| compound | method | remark | work of separation [J/m^2] |
|---|---|---|---|
| Cu(110) on top of Cs2SnCl6(100) | ML-r²SCAN+rVV10 | this method failed a lab check | 0.27 |
| MgBr2(0001) on top of Y5Ge3(10-10), coincidence cell 2 | ML-r²SCAN+rVV10 | this method failed a lab check | 0.49 |
| CoSi2(111) on top of Cu3TaSe4(100) | ML-r²SCAN+rVV10 | this method failed a lab check | 0.80 |
| Nb3Te4(10-10) on top of V3Ge(100) | ML-r²SCAN+rVV10 | this method failed a lab check | 2.29 |
| InBO3(10-11) on top of BaPd(010) | ML-r²SCAN+rVV10 | this method failed a lab check | 1.62 |
| CuS2(110) on top of ZnCN2(110) | ML-r²SCAN+rVV10 | this method failed a lab check | 0.48 |
| c-BN(110) on top of Mg3NF3(100) | ML-r²SCAN+rVV10 | this method failed a lab check | 0.93 |
| TiC(100) on top of ZrS2(0001) | ML-r²SCAN+rVV10 | this method failed a lab check | 0.52 |
| P3121 AlPO4(10-10) on I41/amd TiO2(112) | ML-r²SCAN+rVV10 | this method failed a lab check | 0.94 |
| BaSi2O5(100) on top of MgTe(10-10) | ML-r²SCAN+rVV10 | this method failed a lab check | 0.53 |
| Fm-3m NaF(100) on P63/mmc Ti(10-11) | ML-r²SCAN+rVV10 | this method failed a lab check | 1.03 |
| Ca2SnO4(101) on top of Ba2ZnO3(001) | ML-r²SCAN+rVV10 | this method failed a lab check | 1.35 |
| La2BiO2(103) on top of PdCoO2(01-12) | ML-r²SCAN+rVV10 | this method failed a lab check | 1.55 |
| triclinic HfZrO4(101) [baddeleyite (-101)] on top of RbLaO2(10-14) | ML-r²SCAN+rVV10 | this method failed a lab check | 1.54 |
| Mo2GaC(0001) on top of Bi2Se3(0001) | ML-r²SCAN+rVV10 | this method failed a lab check | 2.50 |
| ZrSe3(001) on top of BaTe(100), coincidence cell 2 | ML-r²SCAN+rVV10 | this method failed a lab check | 0.33 |
| Pm-3m YPd3(111) on Pnma Ba3GeO(010) | ML-r²SCAN+rVV10 | this method failed a lab check | 1.33 |
| Hf(0001) on top of rhombohedral GeTe(11-20) | ML-r²SCAN+rVV10 | this method failed a lab check | 2.66 |
| Ta3Al2C(110) on top of SrSi6N8(010) | ML-r²SCAN+rVV10 | this method failed a lab check | 2.81 |
| Hf2S(0001) on top of ZnSe(110) | ML-r²SCAN+rVV10 | this method failed a lab check | 2.43 |
| Na(111) on top of Ta3B2(110), coincidence cell 2 | ML-r²SCAN+rVV10 | this method failed a lab check | 1.60 |
| ScB12(100) on top of Ba4As2O(001) | ML-r²SCAN+rVV10 | this method failed a lab check | 1.32 |
| Fm-3m PbS(100) on P63/mmc Tc(10-10) | ML-r²SCAN+rVV10 | this method failed a lab check | 2.26 |
| Ba2ZrS4(001) on top of TlBiS2(10-14) | ML-r²SCAN+rVV10 | this method failed a lab check | 0.63 |
| LaRu2(110) on top of SrTe(100) | ML-r²SCAN+rVV10 | this method failed a lab check | 1.24 |
| Si(111) on top of HfC(100), coincidence cell 2 | ML-r²SCAN+rVV10 | this method failed a lab check | 2.38 |
| BeSe(110) on top of Ni(111) | ML-r²SCAN+rVV10 | this method failed a lab check | 1.69 |
| Na(100) on top of ZrGeO4(001) | ML-r²SCAN+rVV10 | this method failed a lab check | 0.82 |
| NaCl(100) on top of Hf5Te4(110) | ML-r²SCAN+rVV10 | this method failed a lab check | 0.39 |
| NiAs(10-10) on top of TaON(100) | ML-r²SCAN+rVV10 | this method failed a lab check | 0.63 |
| Co2MnSi(110) on top of cubic CdS(110) | ML-r²SCAN+rVV10 | this method failed a lab check | 1.61 |
| Sr3GeO(100) on top of MgS(100) | ML-r²SCAN+rVV10 | this method failed a lab check | 0.47 |